Properties predicted by machine learning for real and hypothetical materials (not first-principles results)

[ML-r2SCAN+rVV10 with HSE06 band edges] orthorhombic perovskite BaTiO₃(010)/KLaO₂(101̄4): valence band offset ΔE_v (positive if lower in KLaO₂) = -1.22 eV
[ML-r2SCAN+rVV10 with HSE06 band edges] Na₂O(111)/Ag₂BaGeS₄(100): valence band offset ΔE_v (positive if lower in Ag₂BaGeS₄) = 0.55 eV
[ML-r2SCAN+rVV10 with HSE06 band edges] As₂O₅(100)/CsS(101): valence band offset ΔE_v (positive if lower in CsS) = -3.23 eV
[ML-r2SCAN+rVV10 with HSE06 band edges] Bi₄Ge₃O₁₂(110)/MgAl₂O₄(110), coincidence cell 2: valence band offset ΔE_v (positive if lower in MgAl₂O₄) = 0.49 eV
[ML-r2SCAN+rVV10 with HSE06 band edges] cubic CdS(110)/CaF₂(110): valence band offset ΔE_v (positive if lower in CaF₂) = 3.73 eV
[ML-r2SCAN+rVV10 with HSE06 band edges] CaO(100)/Cu₃VS₄(100): valence band offset ΔE_v (positive if lower in Cu₃VS₄) = -0.68 eV
[ML-r2SCAN+rVV10 with HSE06 band edges] Sr₃P₂O₈(0001)/cubic GaN(110): valence band offset ΔE_v (positive if lower in GaN) = -1.59 eV
[ML-r2SCAN+rVV10 with HSE06 band edges] tetragonal PbTiO₃(100)/Mg₂Ge(111), coincidence cell 2: valence band offset ΔE_v (positive if lower in Mg₂Ge) = -2.73 eV
[ML-r2SCAN+rVV10 with HSE06 band edges] CsS(011)/CdCN₂(011̄2), coincidence cell 2: valence band offset ΔE_v (positive if lower in CdCN₂) = 1.17 eV
[ML-r2SCAN+rVV10 with HSE06 band edges] ErNiSb(110)/RuS₂(100) (remark: 4f levels left out): valence band offset ΔE_v (positive if lower in RuS₂) = 1.40 eV
[ML-r2SCAN+rVV10 with HSE06 band edges] CuScO₂(112̄2)/Ba₃TiS₅(001): valence band offset ΔE_v (positive if lower in Ba₃TiS₅) = -0.73 eV
[ML-r2SCAN+rVV10 with HSE06 band edges] OsSb₂(010)/ZnSiN₂(010): valence band offset ΔE_v (positive if lower in ZnSiN₂) = 1.75 eV
[ML-r2SCAN+rVV10 with HSE06 band edges] hexagonal GaN(101̄0)/monoclinic Ga₂O₃(100): valence band offset ΔE_v (positive if lower in Ga₂O₃) = 1.79 eV
[ML-r2SCAN+rVV10 with HSE06 band edges] Pm-3m BaZrO3(110) on I-42d MgGeP2(001): valence band offset ΔE_v (positive if lower in MgGeP₂) = -2.93 eV
[ML-r2SCAN+rVV10 with HSE06 band edges] KMgH₃(110)/CuInSe₂(101): valence band offset ΔE_v (positive if lower in CuInSe₂) = -1.73 eV
[ML-r2SCAN+rVV10 with HSE06 band edges] ZnGeO₃(0001)/MgAl₂O₄(111): valence band offset ΔE_v (positive if lower in MgAl₂O₄) = -0.83 eV
[ML-r2SCAN+rVV10 with HSE06 band edges] Na₂O(111)/Ta₂O₅(100): valence band offset ΔE_v (positive if lower in Ta₂O₅) = 2.35 eV
[ML-r2SCAN+rVV10 with HSE06 band edges] TeO₃(011̄2)/CaWO₄(001): valence band offset ΔE_v (positive if lower in CaWO₄) = -0.74 eV
[ML-r2SCAN+rVV10 with HSE06 band edges] SrSe(100)/Sb₂Te₂Se(0001): valence band offset ΔE_v (positive if lower in Sb₂Te₂Se) = -0.35 eV
[ML-r2SCAN+rVV10 with HSE06 band edges] SrSb₂O₆(101̄2)/ZnP₂(001): valence band offset ΔE_v (positive if lower in ZnP₂) = -3.13 eV
[ML-r2SCAN+rVV10 with HSE06 band edges] Bi₂MoO₆(100)/AlP(110), coincidence cell 2: valence band offset ΔE_v (positive if lower in AlP) = -2.05 eV
[ML-r2SCAN+rVV10 with HSE06 band edges] InS(101)/TlBr(110): valence band offset ΔE_v (positive if lower in TlBr) = 0.40 eV
[ML-r2SCAN+rVV10 with HSE06 band edges] BeSiN₂(120)/Sb₂TeSe₂(0001): valence band offset ΔE_v (positive if lower in Sb₂TeSe₂) = -1.87 eV
[ML-r2SCAN+rVV10 with HSE06 band edges] Fd-3m ZnGa2O4(100) on P-43n Ag3PO4(110): valence band offset ΔE_v (positive if lower in Ag₃PO₄) = -1.77 eV